# Surrogate-model predictions for possibly hypothetical materials

With an ML model of the study of a defect (r²SCAN+rVV10, against HSE06's band edges, with one trapped carrier's self-interaction removed), we obtain for the Rb_Ra defect in Ra4GeSiS8 (space group Pmc21, No. 26) (remark: further charges may be stable) a defect's formation energy in mid-gap, under the growth that favours it of -0.35 eV.
Calculations on La vacancy in La3YH4Se2S2 (space group P21) (in the growth that favours it most) with ML-r²SCAN with HSE06 band edges (remark: further charges may be stable) yield a formation energy with Fermi level in mid gap of 3.20 eV.
Calculations on the Cu_i defect in ZrSi2O6 (space group C2/c, No. 15) with an ML model of the study of a defect (r²SCAN, against HSE06's band edges, with one trapped carrier's self-interaction removed) (remark: further charges may be stable) yield a defect's formation energy in mid-gap, under the growth that favours it of 1.49 eV.
With ML-r²SCAN+rVV10 with HSE06 band edges, we obtain for the O_F defect in BiMgBaF (space group P4/nmm, No. 129) (under the most favorable growth conditions for the defect) (remark: further charges may be stable) a formation energy with Fermi level in mid gap of 1.62 eV.
With ML-r²SCAN with HSE06 band edges, we obtain for Al on Zn's site in ZnAu2F8 (space group P21/c) (in the growth that favours it most) (remark: further charges may be stable) a formation energy with Fermi level in mid gap of 0.74 eV.
With ML-r²SCAN with HSE06 band edges, we obtain for the S_Ca defect in Ca2SeS (space group P3m1, No. 156) (under the most favorable growth conditions for the defect) (remark: further charges may be stable) a formation energy with Fermi level in mid gap of 2.30 eV.
With ML-r²SCAN with HSE06 band edges, we obtain for the Zr_Hf defect in HfZrO4 (space group P2/c, No. 13) (under the most favorable growth conditions for the defect) (remark: further charges may be stable) a formation energy with Fermi level in mid gap of 0.09 eV.
Calculations on the N_i defect in monoclinic barium orthotitanate with an ML model of the study of a defect (r²SCAN, against HSE06's band edges) (remark: further charges may be stable) yield a defect's formation energy in mid-gap, under the growth that favours it of 3.74 eV.
Calculations on the Co_Ag defect in ZnAg2SiTe4 (space group I-42m, No. 121) (under the most favorable growth conditions for the defect) with ML-r²SCAN+rVV10 with HSE06 band edges (remark: further charges may be stable) yield a formation energy with Fermi level in mid gap of 1.11 eV.
Calculations on the H_i defect in GaMgON (space group Pca21, No. 29) with an ML model of the study of a defect (r²SCAN, against HSE06's band edges) (remark: further charges may be stable) yield a defect's formation energy in mid-gap, under the growth that favours it of 1.05 eV.
With ML-r²SCAN+rVV10 with HSE06 band edges, we obtain for As on Se's site in Ru3SeS5 (space group P21) (in the growth that favours it most) (remark: further charges may be stable) a formation energy with Fermi level in mid gap of 0.64 eV.
With an ML model of the study of a defect (r²SCAN, against HSE06's band edges), we obtain for the H_i defect in Bi2CaO6 (space group P-31m, No. 162) (remark: further charges may be stable) a defect's formation energy in mid-gap, under the growth that favours it of -0.42 eV.